Approximate values from a learned model for real and hypothetical materials (not calculations)

Compound, Space group, Functional, Predicted band gap [eV]
Pd3GePt, Pmc21, ML-r2SCAN meta-GGA, 0.00